formula	theory	conduction band offset ΔEc (positive if lower in the substrate) [eV]
rhombohedral KBrO₃(112̄0)/SnSe(010) [Cmcm] heterojunction	ML-r²SCAN+rVV10 with HSE06 band edges	1.10
P4/nmm BaHCl(001) on Pa-3 SrN2O6(110)	ML-r²SCAN+rVV10 with HSE06 band edges	1.57
orthorhombic LaAsTe(101)/tetragonal La₂O₂Te(101) heterojunction	ML-r²SCAN+rVV10 with HSE06 band edges	-1.46
cubic ZnS(110)/orthorhombic Zn₂SnO₄(100) [spinel (110)] heterojunction	ML-r²SCAN+rVV10 with HSE06 band edges	1.63